Estimates from a network trained on simulations for known or invented materials (not calculations)

Crystal	Space group	System	Method	Work function [eV]
(0001) Au₇BiCu₇Co₇Ti₂Se₂₇ surface	R3, rhombohedral	-	ML-r²SCAN+rVV10	5.4
Ta6OsPt	Pm-3	(211) surface	ML-DFT (r2SCAN)	4.1
(211) Pt₆Mg₂B surface	Fm3̄m, cubic	-	ML-DFT (r2SCAN)	4.9
(010) Al₂Ni₄Ba₃ surface	C2/m, monoclinic	-	ML-DFT (r2SCAN)	2.6